compound	space group	system	theory	formation enthalpy [eV]
CaAgTeF	P4/nmm, no. 129	neutral V_{Te} defect, at the Te-rich extreme	ML-DFT (r2SCAN)	1.95